The following values are all machine-learning estimates of the named functional's results, rather than calculations or measurements. Some random noise has been added.

ML-estimated r2SCAN+rVV10 separation energy per unit area (after relaxation, impurity kept on the side that minimizes the energy) for Os(0001) in contact with NiGe(111) (MnP structure) across an interface containing a sheet density of 8.2e14 Al atoms per cm² (remark: this method has passed no lab check, and failed one on pairs that react): about 3.0 J/m².
The ML-estimated r2SCAN relaxed separation work for Ag(001) bonded to TaSi2(0001) (C40 structure) with 6.1e14 atoms/cm² of S in between (remark: not checked against measurements) is 0.6 J/m2.
The ML-estimated r2SCAN+rVV10 data give the relaxed work of separation for Bi(0001) on baddeleyite-type ZrO2(-111) with S at a coverage of 0.71 ML between them (remark: this method failed a lab check: a work of adhesion's change between two substrates) as 0.62 J/m².
The ML-estimated r2SCAN+rVV10 relaxed separation work for Ta(110)/molybdenum disilicide-type WSi2(101) with C at 1 monolayer coverage between film and substrate (remark: this method has passed no lab check, and failed one on pairs that react) is 2.01 J/m2.
In this work, the film-substrate work of separation (including relaxation, with the impurity remaining on the surface where it is more stable) for an overlayer of Zr(0001) on Ti-ended TiB2(0001) (aluminium diboride structure) with Si at a coverage of 1.00 ML at the buried interface (remark: this method has passed no lab check, and failed one on pairs that react) at the ML-estimated r2SCAN+rVV10 level is about 4.8 J/m2.
[ML-estimated r2SCAN+rVV10] The relaxed separation work (lower of the values for leaving the impurity on the film or on the substrate) for Al(111) deposited over an amount of O equivalent to 0.18 ML on SrF2(110) (fluorite structure) (remark: this method failed a lab check: a work of adhesion's change between two substrates) is about 0.62 J/m2.
The ML-estimated r2SCAN result for the work of adhesion (energy per area to part the interface into relaxed surfaces, leaving the impurity where the energy is lower) of the In(101)-on-B-ended aluminium diboride-type MgB2(0001) interface carrying an amount of Al equivalent to 1/4 ML (remark: not checked against measurements) is 1.5 J/m².
Question: For the Sn(100)-on-Pd2Si(11-21) (Fe2P structure) interface carrying 2.8 Cl atoms per square nanometre (remark: this method has passed no lab check, and failed one on pairs that react), what is the relaxed separation work in ML-estimated r2SCAN+rVV10? Answer: 0.9 J/m2.
The ML-estimated r2SCAN result for the work of separation (relaxed, with the impurity staying on whichever surface gives the lower energy) of the W(110)/N-ended TaN(10-12) (tungsten carbide structure) stack with 10.5 N atoms per square nanometre between the layers (remark: not checked against measurements) is 1.2 J/m².
Next is the interface between CoAl(110) and C54-type TiSi2(001) containing an amount of P equivalent to 0.43 ML (remark: this method has passed no lab check, and failed one on pairs that react), where ML-estimated r2SCAN+rVV10 puts the work of separation at 2.1 J/m².
Our ML-estimated r2SCAN+rVV10 estimate of the interfacial work of separation for Mo(110) in contact with TaN-ended ε-Fe2N-type Ta2N(11-21) across an interface containing Cr at an areal density of 4.9 nm^-2 (remark: this method has passed no lab check, and failed one on pairs that react) is 4.6 J/m2.
